Properties predicted by machine learning for known or invented materials

an ML model of a dielectric-dependent hybrid+SOC gives the bismuth scandate/Sr<sub>x</sub>Pb<sub>1−x</sub>TiO<sub>3</sub> (x = 0.5) heterojunction, pseudomorphic on AgNbO<sub>3</sub>(001) (remark: this method failed a lab check) a hole barrier from the first layer into the second of -0.12 eV.